# Output of a DFT surrogate for known or invented materials (not first-principles results)

ML-DFT (r2SCAN) run on Ba₂Co₁₂Si₇ (space group #139) finished: spectral width of the indefinite-permittivity range = 0.00 eV
ML-DFT (r2SCAN) run on SrCd₂ (space group #74) finished: spectral width of the indefinite-permittivity range = 0.00 eV